an ML model of a dielectric-dependent hybrid + spin-orbit coupling predicts that the junction between La0.5Bi0.5ScO3 and LaScO3 grown on BaHf0.75Ti0.25O3(001) (remark: this method failed a lab check) has a VBM of La0.5Bi0.5ScO3 relative to LaScO3 of 0.66 eV.

an ML model of a dielectric-dependent hybrid + spin-orbit coupling gives the junction between NaTaO3 and BaZr0.25Ti0.75O3 grown on La0.5Y0.5AlO3(001) (remark: this method failed a lab check) a VBM of NaTaO3 relative to BaZr0.25Ti0.75O3 of -0.51 eV.

an ML model of a dielectric-dependent hybrid + spin-orbit coupling gives the junction between SrSn0.25Ti0.75O3 and LaLuO3 grown on SrTiO3(001) (remark: this method failed a lab check) a VBM of SrSn0.25Ti0.75O3 relative to LaLuO3 of -0.54 eV.

an ML model of a dielectric-dependent hybrid + spin-orbit coupling gives the junction between KNbO3 and Ba0.5Sr0.5Zr0.25Sn0.75O3 grown on BiAl0.25Sc0.75O3(001) (remark: this method failed a lab check) a VBM of KNbO3 relative to Ba0.5Sr0.5Zr0.25Sn0.75O3 of 0.60 eV.

an ML model of a dielectric-dependent hybrid + spin-orbit coupling gives the junction between BiAlO3 and CaSnO3 grown on PrScO3(001) (remark: this method failed a lab check) a VBM of BiAlO3 relative to CaSnO3 of 1.30 eV.

an ML model of a dielectric-dependent hybrid + spin-orbit coupling gives the junction between β-Al0.5In0.25Ga1.25O3 and β-Al1.5In0.5O3 grown on β-Al1.25Ga0.75O3(010) (remark: this method failed a lab check) a VBM of β-Al0.5In0.25Ga1.25O3 relative to β-Al1.5In0.5O3 of 0.36 eV.

an ML model of a dielectric-dependent hybrid + spin-orbit coupling predicts that β-Al1.25In0.25Ga0.5O3/β-Al0.5In0.25Ga1.25O3 on β-Al0.5Ga1.5O3(010) (remark: this method failed a lab check) has a VBM of β-Al1.25In0.25Ga0.5O3 relative to β-Al0.5In0.25Ga1.25O3 of -0.25 eV.

an ML model of a dielectric-dependent hybrid + spin-orbit coupling predicts that the junction between β-Al1.25Ga0.75O3 and β-Al0.5In0.5GaO3 grown on β-Ga2O3(001) (remark: this method failed a lab check) has a VBM of β-Al1.25Ga0.75O3 relative to β-Al0.5In0.5GaO3 of -0.42 eV.

an ML model of a dielectric-dependent hybrid + spin-orbit coupling predicts that the junction between β-Al1.5In0.5O3 and β-AlGaO3 grown on β-In0.25Ga1.75O3(001) (remark: this method failed a lab check) has a VBM of β-Al1.5In0.5O3 relative to β-AlGaO3 of -0.20 eV.

an ML model of a dielectric-dependent hybrid + spin-orbit coupling predicts that LaSc0.5Lu0.5O3/KTaO3 on LaYO3(001) (remark: this method failed a lab check) has a VBM of LaSc0.5Lu0.5O3 relative to KTaO3 of 0.00 eV.

an ML model of a dielectric-dependent hybrid + spin-orbit coupling predicts that K0.5Ag0.5TaO3/YLuO3 on LaAl0.25Sc0.75O3(001) (remark: this method failed a lab check) has a VBM of K0.5Ag0.5TaO3 relative to YLuO3 of -0.15 eV.

an ML model of a dielectric-dependent hybrid + spin-orbit coupling gives the junction between Ba0.5Pb0.5Ti0.75Ge0.25O3 and K0.5Ag0.5TaO3 grown on SrTiO3(001) (remark: this method failed a lab check) a VBM of Ba0.5Pb0.5Ti0.75Ge0.25O3 relative to K0.5Ag0.5TaO3 of 0.67 eV.

an ML model of a dielectric-dependent hybrid + spin-orbit coupling predicts that β-Al1.25In0.25Ga0.5O3/β-Al1.5Ga0.5O3 on β-Al1.25Ga0.75O3(001) (remark: this method failed a lab check) has a VBM of β-Al1.25In0.25Ga0.5O3 relative to β-Al1.5Ga0.5O3 of 0.15 eV.

an ML model of a dielectric-dependent hybrid + spin-orbit coupling predicts that Ba0.5Ca0.5ZrO3/LaAl0.75In0.25O3 on Ba0.5Ca0.5ZrO3(001) (remark: this method failed a lab check) has a VBM of Ba0.5Ca0.5ZrO3 relative to LaAl0.75In0.25O3 of -0.48 eV.

an ML model of a dielectric-dependent hybrid + spin-orbit coupling predicts that the junction between β-Al0.75In0.25GaO3 and β-Al0.75Ga1.25O3 grown on β-Al0.5Ga1.5O3(−201) (remark: this method failed a lab check) has a VBM of β-Al0.75In0.25GaO3 relative to β-Al0.75Ga1.25O3 of 0.21 eV.

an ML model of a dielectric-dependent hybrid + spin-orbit coupling gives the junction between PbHfO3 and Ba0.5Pb0.5TiO3 grown on SrSnO3(001) (remark: this method failed a lab check) a VBM of PbHfO3 relative to Ba0.5Pb0.5TiO3 of 0.09 eV.